Machine-learning estimates, not calculations

Si2N2O [#36], Se-on-N substitution neighboring Mn at an interstitial site by estimated HSE06 (remark: shallow levels aren't counted) → (0/+1) level's depth below the conduction band minimum 2.2 eV
fluorite CaF2, As-on-Ca substitution neighboring an As-on-F substitution by ML-HSE06 (remark: shallow levels aren't counted) → (+4/+5) level's depth below the conduction band minimum 7.76 eV
quartz (SiO2) [#154], Mg-on-Si substitution neighboring a Zn-on-Si substitution by surrogate HSE06 (remark: shallow levels aren't counted) → (-4/-3) level's depth below the conduction band minimum 2.91 eV
monoclinic HfO2 [P21/c], La on Hf's site next to interstitial N by ML-HSE06 (remark: shallow levels aren't counted) → (+2/+3) level's depth below the conduction band minimum 5.38 eV
zinc-blende ZnSe [F-43m], Mg on Zn's site next to interstitial Mn by ML-estimated HSE06 (remark: shallow levels aren't counted) → (+1/+2) level's depth below the conduction band minimum 1.77 eV
β-Ga2O3 [C2/m], Fe on Ga's site next to W on Ga's site by ML-HSE06 (remark: shallow levels aren't counted) → (0/+1) level's depth below the conduction band minimum 0.9 eV
4H-SiC [#186], Ge-on-C substitution neighboring a Mg-on-Si substitution by estimated HSE06 (remark: shallow levels aren't counted) → (-1/0) level's depth below the conduction band minimum 2.04 eV
HfZrO4 [Pc], C on Zr's site next to Ta on Hf's site, an ordered alloy by estimated HSE06 (remark: shallow levels aren't counted) → (+2/+3) level's depth below the conduction band minimum 4.99 eV
zinc-blende AlAs [#216], Ta-on-Al substitution neighboring a Ti-on-Al substitution by ML-estimated HSE06 (remark: shallow levels aren't counted) → (0/+1) level's depth below the conduction band minimum 0.67 eV
wurtzite ZnO [#186], Ag-on-Zn substitution neighboring Cr at an interstitial site by surrogate HSE06 (remark: shallow levels aren't counted) → (0/+1) level's depth below the conduction band minimum 0.46 eV